Within ML-r²SCAN, CoFe₄GaAl₈ [F4̄3m] is found to have a charge-current spin polarization P_j of 25 %.
Within ML-r²SCAN, CrTi₂V₂ [Cmcm] is found to have a charge-current spin polarization P_j of 6 %.
Within ML-r²SCAN, AgNi₃Zn₄Y₃Sr₆Ba₃ [P1] is found to have a charge-current spin polarization P_j of -2 %.
Within ML-r²SCAN, GaCuMgY [F4̄3m] is found to have a charge-current spin polarization P_j of 10 %.
Within ML-r²SCAN+U, Mn₂YCaO₆ [Pmn2₁] is found to have a charge-current spin polarization P_j of 99 %.
SnCo₂₁Zn₇La₉Ba [Pnma] was studied in ML-r²SCAN, where its charge-current spin polarization P_j equals 46 %.
Fe₂DyEu₃O₁₀ [Cmm2] was studied in ML-r²SCAN+U (remark: 4f moments left out), where its charge-current spin polarization P_j equals 100 %.
Co₄BaP₁₂ [Im3̄] was studied in ML-r²SCAN, where its charge-current spin polarization P_j equals 89 %.